Q: What does ML-DFT (r2SCAN) give for Ca2Au3Mn2 (C2/m, no. 12)?
A: The plasma frequency is 3.2 eV.

Task: estimate the ML-r2SCAN, quasi-harmonic to first order result for MgZn4S5 (I4/mmm, no. 139).
Answer: r²SCAN orientation-averaged coefficient of linear thermal expansion at 300 K 16 ppm/K

Q: What does ML-DFT (r2SCAN) give for the (001) surface plane of P3SnTe2 (P1, no. 1)?
A: The surface energy is 0.1 J/m².

Task: estimate the ML-r2SCAN+rVV10 result for V(110)/monolayer BiOBr.
Answer: unrelaxed interfacial cleavage energy 1.1 J/m²